Ba2AgN (#123) was studied in ML-r²SCAN+rVV10, where its maximum ρλ over the transport axes equals 166 ×10⁻¹⁶ Ω m².
Co2BiNi (#123) was studied in ML-DFT-r2SCAN, where its maximum ρλ over the transport axes equals 21.9 ×10⁻¹⁶ Ω m².
Within ML-DFT-r2SCAN, Sc4MgCuGa2 (R-3m) is found to have a maximum ρλ over the transport axes of 22.2 ×10⁻¹⁶ Ω m².
Ni3Zn8 (#12) was studied in ML-DFT-r2SCAN, where its maximum ρλ over the transport axes equals 13.9 ×10⁻¹⁶ Ω m².
ZrAg3Al2 (#123) was studied in ML-DFT-r2SCAN, where its maximum ρλ over the transport axes equals 16.3 ×10⁻¹⁶ Ω m².
Within ML-DFT-r2SCAN, Zr4CSb2Au (P-3m1) is found to have a maximum ρλ over the transport axes of 23.6 ×10⁻¹⁶ Ω m².
Te6In (#148) was studied in ML-DFT-r2SCAN, where its maximum ρλ over the transport axes equals 21.6 ×10⁻¹⁶ Ω m².
Within ML-DFT-r2SCAN, HfCrZn6 (#139) is found to have a maximum ρλ over the transport axes of 25.3 ×10⁻¹⁶ Ω m².
Y2HfAl (#47) was studied in ML-DFT-r2SCAN, where its maximum ρλ over the transport axes equals 29.8 ×10⁻¹⁶ Ω m².
Within ML-DFT-r2SCAN, La3Ga6Co4Rh2 (#65) is found to have a maximum ρλ over the transport axes of 49.1 ×10⁻¹⁶ Ω m².
Ti5Si4 (#193) was studied in ML-DFT-r2SCAN, where its maximum ρλ over the transport axes equals 26.4 ×10⁻¹⁶ Ω m².
La2Mn3Si9P7 (P-6) was studied in ML-DFT-r2SCAN, where its maximum ρλ over the transport axes equals 264 ×10⁻¹⁶ Ω m².